A machine-learned model estimated all of the following values to approximate the stated functional; they are not calculations or measurements. Some random noise has been added.

Within ML-r2SCAN+rVV10, the separation energy per unit area (after relaxation, impurity kept on the side that minimizes the energy) for an overlayer of Mg(0001) on V-ended V3Si(001) (A15 structure) with 0.58 ML of Si at the buried interface (remark: this method has passed no lab check, and failed one on pairs that react) comes to 1.8 J/m2.
For Ir(111) on BaO-ended cubic perovskite-type BaSnO3(001) with 2.0e14 C atoms per square centimetre trapped beneath the film (remark: this method failed a lab check: a work of adhesion's change between two substrates), the ML-r2SCAN+rVV10 impurity-modified work of separation is 1.28 J/m2.
If ML-r2SCAN is used for Mg substituting for Si at the IrSn2/SiGe(001) interface (remark: an idealized interface), the resulting interfacial segregation energy (energy at the preferred interface site, taking the semiconductor interior as zero) is -2.6 eV.
ML-r2SCAN interfacial segregation energy (energy at the preferred interface site, taking the semiconductor interior as zero) for the Au_i defect at the interface of Si(110) with an overlayer of GdSi (FeB type) (remark: an idealized interface): about -4.0 eV.
In this work, the solute segregation energy (energy with the dopant at its preferred interface site less that with it in the semiconductor) for the W interstitial at the interface of Si(110) with an overlayer of PtSn (remark: an idealized interface) at the ML-r2SCAN level is -1.9 eV.
Estimated neutral binding energy (referenced to the two isolated neutral defects, positive if pairing is favoured) for a pair of adjacent defects in GaN comprising Ag substituting for Ga and an interstitial Fe atom (ML-HSE06): 3.9 eV.
With ML-r2SCAN, the relaxed film-substrate work of separation for Tl(0001) deposited over 6.5e14 atoms/cm² of O on B-ended W2B(001) (CuAl2 structure) (remark: not checked against measurements) is 0.5 J/m2.
For zinc-blende ZnTe containing Mg substituting for Zn and one N atom in place of a host Te atom as nearest neighbours, we find the ML-HSE06 defect-pair binding energy (all species neutral, positive for attraction) to be 0.9 eV.
We consider HfO2 (P21/c) containing one Sn atom in place of a host Hf atom and an extra Mo atom between lattice sites as nearest neighbours, for which the ML-HSE06 neutral binding energy (referenced to the two isolated neutral defects, positive if pairing is favoured) is 0.7 eV.
The value we adopt for the ML-r2SCAN dopant segregation energy (best interface site relative to the semiconductor interior, negative if the interface is preferred) of interstitial Pt where PtSn (relaxed from COD 1539840) meets Si(111) (remark: an idealized interface) is about -1.3 eV.
With exchange and correlation described by ML-HSE06, the neutral-pair binding energy for the Se_N substitutional defect and a single Ru atom replacing Al side by side in AlN (P63mc) is about 1.9 eV.
Property: relaxed separation work; system: a film of Sn(100) on Co2Si-type Ni2Si(210) with H at an areal density of 6.4 nm^-2 at the interface (remark: not checked against measurements); ML-r2SCAN value: about 0.72 J/m².
The segregation energy per dopant atom that ML-r2SCAN assigns to Zn at a site normally held by Si at the boundary between Si(001) and a film of VN (remark: an idealized interface) is -0.6 eV.
The table lists the ML-HSE06 binding energy (drop in energy from two distant neutral defects to one neutral pair) for the Fe interstitial adjacent to interstitial Mo in LaAlO3 as 0.87 eV.
The ML-r2SCAN bulk-to-interface transfer energy (dopant energy at the best interface site minus that in the semiconductor) for an interface between TiN and SiGe(001) containing the S interstitial (remark: an idealized interface) is about -4.7 eV.
